Estimates, from a fitted model

Columns: ML-estimated highest phonon frequency [cm-1]; ML-estimated modulus of elasticity [GPa]; ML-estimated energy of formation [eV atom⁻¹]
LiCSN: 2100 18.6 -0.39
iridium(III) iodide: 190 34.0 -0.22
P6<sub>3</sub>/mmc MgReH<sub>9</sub>: 2300 40.4 -0.07
Cu<sub>2</sub>Nd<sub>3</sub>Sb<sub>3</sub>O<sub>14</sub>: 750 171 -2.3
Hf<sub>3</sub>Ga<sub>4</sub>O<sub>12</sub>: 820 246 -3.0
Al2 Ce1 Ru2 (I4/mmm): 380 128 -0.62
Na<sub>3</sub>GaSe<sub>3</sub>: 270 27.4 -1.2
SrSb<sub>2</sub>P<sub>2</sub>: 360 53 -0.55
BaIn<sub>2</sub>Sb<sub>2</sub>: 170 54 -0.57
Ba₂YbSb₀.₈As₀.₂O₆: 750 180 -3.0
Sr<sub>2</sub>Ru<sub>0.0094</sub>Ni<sub>0.5</sub>Fe<sub>0.4606</sub>Te<sub>0.94</sub>O<sub>6</sub>: 760 146 -2.3
LiEuO<sub>2</sub>: 540 133 -2.9
Be<sub>0.08</sub>Hg<sub>0.92</sub>Se: 340 41.0 -0.26
NaNb(GeO3)3: 990 94 -2.2
Ag<sub>2</sub>WO<sub>2</sub>F<sub>4</sub>: 960 22.4 -1.9
P6<sub>3</sub>/mmc Lu<sub>0.3</sub>Hf<sub>0.7</sub>: 140 112 -0.09
MnBAsO: 990 113 -1.1
Br<sub>10</sub>NdRb<sub>3</sub>Sn<sub>2</sub>: 170 20.1 -1.6
CaNbF<sub>7</sub>: 710 56 -3.6
Ba<sub>2</sub>SrWO<sub>6</sub>: 820 108 -3.0
Cu2SbHO5: 2300 107 -1.2
Fd-3m Ge0.07Si0.93: 520 150 -0.06
YS<sub>3</sub>: 500 72 -1.6
Mn<sub>4</sub>V<sub>2</sub>S<sub>9</sub>: 400 76 -1.0
Ba4Sr6Zn5S3O24: 980 98 -2.6
PtC<sub>2</sub>O<sub>2</sub>: 2200 36.6 -0.54
EuTi2O5: 790 180 -3.4
ZnPO3: 1100 103 -2.2
K<sub>2</sub>Mn<sub>0.1</sub>Re<sub>0.9</sub>H<sub>9</sub>: 2000 22.5 -0.21
Ni<sub>2</sub>SbO<sub>6</sub>: 720 201 -1.1
Fe<sub>3</sub>AsN: 620 233 -0.20
R-3m LiLaO<sub>2</sub>: 570 124 -3.1